Surrogate-model predictions

Formula	Symmetry	Case	Theory	Remark	Result
Hf0.5Zr0.5O2 in hafnia's polar orthorhombic form, with Hf and Zr in alternate (001) planes	-	single Re atom replacing Hf adjacent to a single La atom replacing Zr	surrogate HSE06	-	binding energy, neutral complex from neutral partners 3.35 eV
anatase TiO2	I41/amd	S_O substitution paired with tantalum in place of one titanium atom	estimated HSE06	shallow levels aren't counted	location of ε(+8/+7) above the valence band edge 0.46 eV
hafnon, HfSiO4	-	Nb_Hf substitution paired with phosphorus substituting for silicon	surrogate HSE06	-	charge-conserving binding energy for Nb_Hf(-1) + P_Si(-1) → Nb_Hf–P_Si(-2) 0.45 eV
zinc-blende ZnS	-	complex of a Li_Zn substitution and a C atom at an interstitial site	estimated HSE06	shallow levels aren't counted	energy of the +1/0 transition above the valence band top 1.51 eV
c-BN	-	nearest-neighbor pair of a copper interstitial and silicon replacing a boron atom	ML-predicted HSE06	-	binding energy (positive if they attract) (Si_B(+1) + Cu_i(+2) → Si_B–Cu_i(+3)) -1.38 eV
α-Al2O3	R-3c	Ag_Al-Cl_O pair	ML-predicted HSE06	-	complex binding energy, Ag_Al(+1) + Cl_O(+1) → Ag_Al–Cl_O(+2) 0.82 eV
c-In2O3	-	nearest-neighbour configuration of Zn at a site normally held by In and a single Be atom replacing In	ML-predicted HSE06	-	binding energy for E_F pinned at mid-gap 0.45 eV
Ge-I	-	defect pair of a substitutional Ti impurity and a substitutional vanadium impurity	estimated HSE06	-	binding energy (positive if they attract) (Fermi level at mid-gap) 0.21 eV